F6 Ra1 Sn1 Zn1 [P3] by ML-r2SCAN -> linear birefringence 0.073
Al1 Br1 Y1 [P-62m] by ML-r2SCAN -> elastic stiffness constant C12 30 GPa
Al4Ga2As3N3 [P2/c], at 300 K by ML-r2SCAN -> Λ_median of heat-carrying phonons 184 nm
TiZnO3 [P21/m] by ML-r2SCAN+rVV10 shifted to the HSE06 gap -> reciprocal dispersive power 30.3
Al1 Au2 Cu1 Te4 [I-42m] by ML-r2SCAN -> ε2 at 1 eV excluding the intraband (Drude) term 11.0
Ba3Ca2Mg7 [R-3m] by ML-r2SCAN -> absorptive part ε2 of the interband dielectric function averaged from 800 to 2500 nm 38.2
Na1 O8 Ta3 [Pmmn] by ML-r2SCAN -> vibrational free energy at 1000 K -227 meV per atom
Ga3 La1 [R-3m] by ML-r2SCAN -> B 67 GPa
Ba4 Sn1 Sr1 Zn3 [P4/mmm] by ML-r2SCAN -> elastic stiffness constant C11 42 GPa
amorphous Fe73Au21W6 by ML-r2SCAN (remark: a learned potential made the glass) -> average coordination number Z 12.3
La1 Ru2 Sb2 [I4/mmm] by ML-r2SCAN -> reflectivity at the dip wavelength 38.6 %
C3 Cr1 Mn4 [Cmcm] by ML-r2SCAN -> unscreened Drude plasma energy 2.55 eV